| Crystal | Symmetry | Functional | Refractive index in the long-wavelength limit |
|---|---|---|---|
| BiAlTiO5 | C2/c | ML-r²SCAN shifted to the HSE06 gap | 2.24 |
| Ba3Sr5Ti8O24 | P4/mmm | ML-r²SCAN shifted to the HSE06 gap | 2.25 |
| RbNaSrH4 | I4mm | ML-r²SCAN shifted to the HSE06 gap | 1.68 |
| MgC4N6 | Pnma | ML-r²SCAN+rVV10 shifted to the HSE06 gap | 1.71 |
| Li3Hg2USe6 | C2/m | ML-r²SCAN shifted to the HSE06 gap | 2.82 |
| YScI3Br3 | C2 | ML-r²SCAN+rVV10 shifted to the HSE06 gap | 1.99 |
| Fr3RhH6 | Fm-3m | ML-r²SCAN shifted to the HSE06 gap | 1.90 |
| Ag3Rh(NH3)2(CN)6 | C2/c | ML-r²SCAN+rVV10 shifted to the HSE06 gap | 1.84 |